## BaS₅U₂ in P2₁/c
ML-DFT-HSE06 results
predicted E_g: 1.8 eV